crystal  functional  remark  predicted Tauc gap energy E_T [eV]
amorphous (HfO2)0.667(Nb2O5)0.227(Sc2O3)0.067(La2O3)0.04  ML-r²SCAN with HSE06's shift  a learned potential made the glass; this method failed a lab check  4.42
amorphous (HfO2)0.71(La2O3)0.2(Al2O3)0.09  ML-r²SCAN with HSE06's shift  a learned potential made the glass; this method failed a lab check  5.56
amorphous Sn5Ge4Te36S55 (at.%)  ML-r²SCAN with HSE06's shift  a learned potential made the glass; this method failed a lab check  0.86
amorphous Si63La23Ti10Ni4 oxide  ML-r²SCAN with HSE06's shift  a learned potential made the glass; this method failed a lab check  4.74